# Surrogate-model predictions for possibly hypothetical materials

With ML-HSE06 on a learned potential's paths, we obtain for O diffusing interstitially in KCs$_{5}$O$_{6}$ (P2$_{1}$/m) (path: the easiest) a migration barrier of 0.9 eV.

With ML-HSE06 on a learned potential's paths, we obtain for Ge migration by the interstitial mechanism in BaInGe4N7 (P63mc) (charge: 2, path: the easiest) a migration barrier of 1.0 eV.

With ML-r²SCAN+rVV10 on a learned potential's paths, we obtain for Ba vacancy ($\mathrm{V_{Ba}}$) diffusion in BaAlPbH (P3m1) (path: the easiest) a migration barrier of 1.6 eV.

Calculations on Cu diffusing interstitially in YbCr$_{2}$Cu$_{20}$ (Fd-3m) (path: the easiest) with ML-r²SCAN on a learned potential's paths yield a migration barrier of 0.3 eV.

With ML-r²SCAN+rVV10 on a learned potential's paths, we obtain for Ag diffusing interstitially in AgAl$_{3}$As$_{2}$Se$_{2}$ (P-4m2) (ion charge: 1, path: the easiest) a migration barrier of 0.1 eV.

Calculations on O vacancy ($\mathrm{V_{O}}$) diffusion in MgZrWO$_{6}$ (P-31c) (ion charge: -2, path: the easiest) with ML-r²SCAN on a learned potential's paths yield a migration barrier of 1.3 eV.

Calculations on Ge diffusing interstitially in Cr$_{3}$Co$_{2}$Ni$_{3}$Sn$_{8}$Ge$_{8}$ (P4/nmm) (path: the easiest) with ML-r²SCAN on a learned potential's paths yield a migration barrier of 0.6 eV.

With ML-r²SCAN on a learned potential's paths, we obtain for O migration by the vacancy mechanism in InAlO3 (R-3c) (charge: -2, path: the easiest) a migration barrier of 1.2 eV.

With ML-r²SCAN on a learned potential's paths, we obtain for Au diffusing interstitially in gold (Au) (path: the easiest) a migration barrier of 0.1 eV.

Calculations on Cs diffusing interstitially in cesium chromate (Cs$_{2}$CrO$_{4}$) (I4/mmm) (ion charge: 1, path: the easiest) with ML-r²SCAN on a learned potential's paths yield a migration barrier of 0.2 eV.

Calculations on Cu vacancy ($\mathrm{V_{Cu}}$) diffusion in copper carbodiimide (CuCN$_{2}$) (I-42d) (ion charge: 2, path: the easiest) with ML-r²SCAN on a learned potential's paths yield a migration barrier of 0.8 eV.

Calculations on C diffusing interstitially in zirconium(IV) carbonate (Zr(CO$_{3}$)$_{2}$) (Pa-3) (ion charge: 1, path: the easiest) with ML-HSE06 on a learned potential's paths yield a migration barrier of 0.8 eV.